Estimates, from a fitted model

We take the ML-estimated forbidden gap of La0.4Al0.6Fe4P12 (#204) to be 0.12 eV. Working with In0.9B0.1N (#186)? Remember its ML-estimated dielectric constant is 13.3.